Q: What does ML-HSE06 hybrid DFT give for substitutional Sm on the Mg site in MgZnSe₂ in I4̄2d (remark: further charges may be stable; 4f levels left out)?
A: The (+1/0) thermodynamic transition level above the valence band edge is 2.94 eV.

Q: What does ML-r²SCAN with HSE06 band edges give for antisite As on the Ga sublattice in Al₉GaAs₅P₅ in Pca2₁ (remark: further charges may be stable)?
A: The (+1/0) thermodynamic transition level above the valence band edge is 1.11 eV.

Q: What does ML-HSE06 hybrid DFT give for substitutional In on the Cd site in CdZnTe₂ in P4̄m2 (remark: further charges may be stable)?
A: The (+1/0) thermodynamic transition level above the valence band edge is 1.78 eV.

Q: What does ML-r²SCAN+rVV10 with HSE06 band edges give for substitutional F on the S site in barium trisulfide in P4̄2₁m (remark: further charges may be stable)?
A: The (+1/0) thermodynamic transition level above the valence band edge is 0.39 eV.

Task: estimate the ML-HSE06 hybrid DFT result for substitutional Fe on the Sb site in Ca₆Sb₂NP in P2₁/c (remark: further charges may be stable).
Answer: (+1/0) thermodynamic transition level above the valence band edge 0.35 eV

Q: What does ML-DD-RSH-CAM give for a vacancy on the P sublattice in BaSi₇P₁₀ in P1 (remark: further charges may be stable)?
A: The (+1/0) thermodynamic transition level above the valence band edge is 0.92 eV.

Q: What does ML-r²SCAN with HSE06 band edges give for interstitial H in CaSeO4 in I41/a (remark: further charges may be stable)?
A: The (+1/0) thermodynamic transition level above the valence band edge is 3.46 eV.

Q: What does ML-r²SCAN+rVV10 with HSE06 band edges give for a Na self-interstitial in sodium yttrium sulfide in R3̄m (remark: further charges may be stable)?
A: The (+1/0) thermodynamic transition level above the valence band edge is 3.14 eV.

Q: What does ML-r²SCAN with HSE06 band edges give for a H interstitial in Ba₄PtTi₂O₁₀ in Cmce (remark: further charges may be stable)?
A: The (+1/0) thermodynamic transition level above the valence band edge is 2.61 eV.

Task: estimate the ML-r²SCAN with HSE06 band edges result for Zr on Sc's site in GdScO2Se in P21/m (remark: further charges may be stable).
Answer: (+1/0) thermodynamic transition level above the valence band edge 2.91 eV

Q: What does ML-DD-RSH-CAM give for substitutional I on the Te site in SnTe₃O₈ in Ia3̄ (remark: further charges may be stable)?
A: The (+1/0) thermodynamic transition level above the valence band edge is 3.51 eV.

Task: estimate the ML-r²SCAN with HSE06 band edges result for substitutional Hf on the Sr site in Sr₂InAlO₅ in Imma (remark: further charges may be stable).
Answer: (+1/0) thermodynamic transition level above the valence band edge 3.42 eV

Task: estimate the ML-HSE06 hybrid DFT result for Tm on K's site in CsK2Sb in Fm-3m (remark: further charges may be stable; 4f levels left out).
Answer: (+1/0) thermodynamic transition level above the valence band edge 1.69 eV

Task: estimate the ML-HSE06 hybrid DFT result for substitutional vanadium on the La site in La₃CuSiSe₇ in P6₃ (remark: further charges may be stable).
Answer: (+1/0) thermodynamic transition level above the valence band edge 0.01 eV

Task: estimate the ML-DD-RSH-CAM result for a H interstitial in Bi₂Se₂S in R3m (remark: further charges may be stable).
Answer: (+1/0) thermodynamic transition level above the valence band edge 1.03 eV

Task: estimate the ML-r²SCAN with HSE06 band edges result for substitutional Al on the C site in silicon carbide in R3m (remark: further charges may be stable).
Answer: (+1/0) thermodynamic transition level above the valence band edge 1.47 eV